## MgGa₂GeN₄ [I4̄2m], (102) slab
ML-RPBE results
O adsorption energy (RPBE): 1.6 eV

## BaCrN₂ [I4̄2d], (101) slab
ML-r2SCAN results
DFT-r2SCAN adsorption energy of atomic fluorine: -2.8 eV

## Pd₃Se₂ [R32], (0001) slab
an ML model of the study of adsorption in HSE06 (starting from r²SCAN's structures) results
HSE06 adsorption energy of H: 0.0 eV

## Sr2Ga3 [Immm], (100) surface
ML-RPBE results
H adsorption energy (RPBE): -0.4 eV